Sr2CaHfSnS2O12 [P21]
functional: ML-DFT-r2SCAN
remark: without LO-TO splitting
highest Γ-point phonon frequency: 1103 cm⁻¹

CeSO [P4/nmm]
functional: ML-r2SCAN+U
remark: without LO-TO splitting
highest Γ-point phonon frequency: 453 cm⁻¹

Ca₂ScNbO₆ (calcium scandium niobium oxide) [R3]
functional: ML-DFT-r2SCAN
remark: without LO-TO splitting
highest Γ-point phonon frequency: 783 cm⁻¹

Ac₃NSe₃ [Pnma]
functional: ML-DFT-r2SCAN
remark: without LO-TO splitting
highest Γ-point phonon frequency: 435 cm⁻¹